Estimates for ideal, clean interfaces

Rh<sub>2</sub>P (110) on a Ti<sub>3</sub>InN (100) substrate by surrogate r2SCAN+rVV10 -> W<sub>sep</sub> 3.39 J m⁻²
SrSn (010) on a Ti (10-11) substrate by surrogate r2SCAN+rVV10 -> W<sub>sep</sub> 1.54 J m⁻²
CoPt (101) on a W<sub>5</sub>Si<sub>3</sub> (110) substrate by surrogate r2SCAN+rVV10 -> W<sub>sep</sub> 4.17 J m⁻²
Ag<sub>2</sub>F (01-11) on a Pt (111) substrate by surrogate r2SCAN+rVV10 -> W<sub>sep</sub> 2.15 J m⁻²
P4/mmm MnAl(001) on Fm-3m Na2Te(111) by surrogate r2SCAN+rVV10 (remark: this method failed a lab check: work of separation) -> W<sub>sep</sub> 0.56 J m⁻²
Pm-3m YB6(111) on P63/mmc Zr(0001) by surrogate r2SCAN+rVV10 -> W<sub>sep</sub> 3.37 J m⁻²
TiAl (101) on a CuInS<sub>2</sub> (110) substrate by surrogate r2SCAN+rVV10 (remark: this method failed a lab check: work of separation) -> W<sub>sep</sub> 2.05 J m⁻²
SrHg (111) on a LiNbO<sub>2</sub> (0001) substrate by surrogate r2SCAN+rVV10 (remark: this method failed a lab check: work of separation) -> W<sub>sep</sub> 1.21 J m⁻²
InGaO<sub>3</sub> (11-20) on a LiAlSi (100) substrate by surrogate r2SCAN+rVV10 -> W<sub>sep</sub> 2.9 J m⁻²
HoMg (110) on a TiSi (001) substrate by surrogate r2SCAN+rVV10 -> W<sub>sep</sub> 2.45 J m⁻²
CuZn (110) on a Ni<sub>2</sub>Si (100) substrate by surrogate r2SCAN+rVV10 (remark: this method has passed no lab check, and failed one on pairs that react) -> W<sub>sep</sub> 3.03 J m⁻²
Mo<sub>5</sub>Ge<sub>3</sub> (110) on a monoclinic MoO<sub>2</sub> (010) substrate by surrogate r2SCAN+rVV10 -> W<sub>sep</sub> 2.25 J m⁻²
FePd (101) on a ZrGe (010) substrate by surrogate r2SCAN+rVV10 -> W<sub>sep</sub> 2.99 J m⁻²
Na (110) on an AlGa<sub>3</sub>N<sub>4</sub> (010) [wurtzite (11-20)] substrate by surrogate r2SCAN+rVV10 (remark: this method failed a lab check: work of separation) -> W<sub>sep</sub> 0.96 J m⁻²
Pt (111) on a SrVO<sub>3</sub> (110) substrate by surrogate r2SCAN+rVV10 (remark: this method has passed no lab check, and failed one on pairs that react) -> W<sub>sep</sub> 1.3 J m⁻²
Fm-3m CaF2(110) on Fm-3m SnTe(110) by surrogate r2SCAN+rVV10 -> W<sub>sep</sub> 0.34 J m⁻²